Machine-learning estimates, not calculations

Calculations on Hf on Al's site next to Se on O's site in theta-Al2O3 in C2/m with estimated HSE06 yield a complex binding energy, Hf_Al(0) + Se_O(0) → Hf_Al–Se_O(0) of 0.38 eV.

Calculations on the Be_Zr-C_i pair in monoclinic ZrO2 in P21/c with ML-predicted HSE06 (remark: shallow levels aren't counted) yield a +2/0 charge-state transition energy above the VBM of 3.23 eV.